Machine-learning estimates, not calculations

At the ML-estimated r2SCAN+rVV10 level, a delafossite PtCoO$_{2}$(01$\bar{1}$2)/A15 Nb$_{3}$Au(111) stack shows a work of separation of 3.6 J/m².